Surrogate-model predictions

GaN, Ag_Ga–Nb_Ga center by ML-estimated HSE06 → association energy for neutral defects (positive = bound) 4.37 eV
ferroelectric orthorhombic HfO2, In_Hf–Se_O center by estimated HSE06 → association energy for In_Hf^{+1} + Se_O^{+6} → (In_Hf–Se_O)^{+7} (positive = bound) 1.73 eV